# ML estimates for materials that may not exist (not calculations)

When monoclinic Rb2SrCu2O4 (C2/m) is calculated with ML-r²SCAN shifted to the HSE06 gap, the predicted absorption edge offset above E_g is 0.155 eV.

We ran ML-r²SCAN+U+rVV10 shifted to the HSE06 gap on monoclinic Rb8Ni3O8 (C2/m) and found that its predicted absorption edge offset above E_g is 0.032 eV.

When SrCu7Mn6Ti2O24 (Amm2) is calculated with ML-r²SCAN+U shifted to the HSE06 gap, the predicted absorption edge offset above E_g is 0.293 eV.

When orthorhombic Mg3SiBr2 (Immm) is calculated with ML-r²SCAN+rVV10 shifted to the HSE06 gap, the predicted absorption edge offset above E_g is 0.663 eV.

When AgInCr4S8 thiospinel is calculated with ML-r²SCAN shifted to the HSE06 gap, the predicted absorption edge offset above E_g is 0.222 eV.

We ran ML-r²SCAN shifted to the HSE06 gap on orthorhombic Na3LiRh4F16 (Cmcm) and found that its predicted absorption edge offset above E_g is 0.072 eV.

When orthorhombic YRhO3 (Pnma) is calculated with ML-r²SCAN+U shifted to the HSE06 gap, the predicted absorption edge offset above E_g is 0.192 eV.

We ran ML-r²SCAN shifted to the HSE06 gap on monoclinic Sr4Zr5MnN10 (Cm) and found that its predicted absorption edge offset above E_g is 0.290 eV.

We ran ML-r²SCAN+rVV10 shifted to the HSE06 gap on cubic Mg6TiSe8 (Fm-3m) and found that its predicted absorption edge offset above E_g is 0.118 eV.

When triclinic Na2TlCd3Ga7S16 (P-1) is calculated with ML-r²SCAN shifted to the HSE06 gap, the predicted absorption edge offset above E_g is 0.149 eV.

When orthorhombic Sm(CN2)Cl (C2221) is calculated with ML-r²SCAN+rVV10 shifted to the HSE06 gap (remark: 4f levels left out), the predicted absorption edge offset above E_g is 0.450 eV.

When triclinic MnTaO2(PO4) (P-1) is calculated with ML-r²SCAN shifted to the HSE06 gap, the predicted absorption edge offset above E_g is 0.107 eV.

We ran ML-r²SCAN+U shifted to the HSE06 gap on Sr2CaSi2O7 (P-421m) and found that its predicted absorption edge offset above E_g is 0.572 eV.

When monoclinic Ba6Bi2SbP (P21/c) is calculated with ML-r²SCAN+rVV10 shifted to the HSE06 gap, the predicted absorption edge offset above E_g is 0.193 eV.

We ran ML-r²SCAN+U shifted to the HSE06 gap on CsMnLiP3O10 (C2) and found that its predicted absorption edge offset above E_g is 0.173 eV.

We ran ML-r²SCAN shifted to the HSE06 gap on monoclinic CaTi2F10 (C2/c) and found that its predicted absorption edge offset above E_g is 0.090 eV.

We ran ML-r²SCAN shifted to the HSE06 gap on rhombohedral NiB12 (R-3m) and found that its predicted absorption edge offset above E_g is 0.423 eV.

We ran ML-r²SCAN shifted to the HSE06 gap on orthorhombic Ga2SnO4 (Ama2) and found that its predicted absorption edge offset above E_g is 0.092 eV.

We ran ML-r²SCAN+rVV10 shifted to the HSE06 gap on BC2N2I (C2/m) and found that its predicted absorption edge offset above E_g is 0.224 eV.

When ReBr2Cl2 (Fdd2) is calculated with ML-r²SCAN+rVV10 shifted to the HSE06 gap, the predicted absorption edge offset above E_g is 0.073 eV.

When Cs6ZnI8 (Fm-3m) is calculated with ML-r²SCAN+rVV10 shifted to the HSE06 gap, the predicted absorption edge offset above E_g is 0.129 eV.

We ran ML-r²SCAN shifted to the HSE06 gap on Li2CoScO4 (I-4m2) and found that its predicted absorption edge offset above E_g is 0.320 eV.

When Si4H6CuN6Na2O4 (P2/c) is calculated with ML-r²SCAN+rVV10 shifted to the HSE06 gap, the predicted absorption edge offset above E_g is 0.172 eV.

When tetragonal BaYTe2F (P4/mmm) is calculated with ML-r²SCAN+rVV10 shifted to the HSE06 gap, the predicted absorption edge offset above E_g is 0.589 eV.

We ran ML-r²SCAN+rVV10 shifted to the HSE06 gap on Gd2AgAlTe5 (Cmc21) and found that its predicted absorption edge offset above E_g is 0.213 eV.

When monoclinic Cs2BiInBr6 (P21/c) is calculated with ML-r²SCAN shifted to the HSE06 gap with spin–orbit coupling, the predicted absorption edge offset above E_g is 0.031 eV.

When orthorhombic Mg4Te3S (Cmmm) is calculated with ML-r²SCAN+rVV10 shifted to the HSE06 gap, the predicted absorption edge offset above E_g is 1.080 eV.

When hexagonal Hf2GeO6 (P63cm) is calculated with ML-r²SCAN shifted to the HSE06 gap, the predicted absorption edge offset above E_g is 0.282 eV.

We ran ML-r²SCAN+rVV10 shifted to the HSE06 gap on KHgCsTe (F-43m) and found that its predicted absorption edge offset above E_g is 0.080 eV.

When (F2H6)(H2VO4)2 (P21/c) is calculated with ML-r²SCAN+rVV10 shifted to the HSE06 gap, the predicted absorption edge offset above E_g is 0.137 eV.

When monoclinic GeNpO2(TeO3)2 (C2/m) is calculated with ML-r²SCAN+rVV10 shifted to the HSE06 gap, the predicted absorption edge offset above E_g is 0.584 eV.

When PuKBr6 (C2/m) is calculated with ML-r²SCAN+rVV10 shifted to the HSE06 gap, the predicted absorption edge offset above E_g is 0.127 eV.